Predictions of a model fitted to DFT for materials that may not exist (not simulated directly).

According to ML-r2SCANh, La2WO6 [P31c] has an estimated energy band gap of 4.43 eV.

According to ML-r2SCAN+rVV10, K3Ag3Bi7Te14 [P3m1] has an estimated energy band gap of 0.00 eV.